Values estimated by a neural network for real and hypothetical materials

According to ML-r2SCAN+rVV10 with HSE06 band edges, Pt(111)/single-layer PbI2 (remark: this method failed a lab check) has a barrier height Φ_Bn of 0.59 eV.
At the ML-r2SCAN+rVV10 with HSE06 band edges level, Ta(110)/single-layer MoSi2N4 (remark: this method failed a lab check) shows a barrier height Φ_Bn of 0.61 eV.
According to ML-r2SCAN+rVV10 with HSE06 band edges, monolayer Bi2Te3 on NiAl(110) (remark: this method failed a lab check) has a barrier height Φ_Bn of -0.73 eV.
At the ML-r2SCAN+rVV10 with HSE06 band edges level, monolayer α-In2Se3 (tetrahedral In down) on W(111) (remark: this method failed a lab check) shows a barrier height Φ_Bn of 0.38 eV.
At the ML-r2SCAN+rVV10 with HSE06 band edges level, Au(111)/single-layer GeSe (remark: this method failed a lab check) shows a barrier height Φ_Bn of 1.18 eV.
According to ML-r2SCAN+rVV10 with HSE06 band edges, ZrSiTe/single-layer GaTe (remark: this method failed a lab check) has a barrier height Φ_Bn of 1.35 eV.
At the ML-r2SCAN+rVV10 with HSE06 band edges level, ZrN(100)/single-layer GaTe (remark: this method failed a lab check) shows a barrier height Φ_Bn of 0.30 eV.
According to ML-r2SCAN+rVV10 with HSE06 band edges, VS2/single-layer PtTe2 (remark: this method failed a lab check) has a barrier height Φ_Bn of 0.91 eV.